| compound | symmetry | system | functional | remark | result |
|---|---|---|---|---|---|
| Ba₃LiSiS₇ | No. 173 | La_Ba defect, optimal growth conditions for forming the defect | ML-r²SCAN with HSE06 band edges | further charges may be stable | energy of defect formation with the Fermi level at the gap centre 0.1 eV |
| Mn₂Ga₅/SiGe (110) contact | - | - | ML-r²SCAN with HSE06 band edges | this method failed a lab check | electron injection barrier 0.7 eV |